Compound; Space group; Case; Theory; Result
triclinic Pt7PdSi8; P-1; pair of Pt_Pd and Pd_Pt antisite defects, charge: 0; ML-DFT-r2SCAN; formation energy of a pair of neighbouring anti-site defects -0.01 eV
tetragonal Sc2ZrCu; P4/mmm; -; ML-DFT-r2SCAN; formation energy -0.07 eV/atom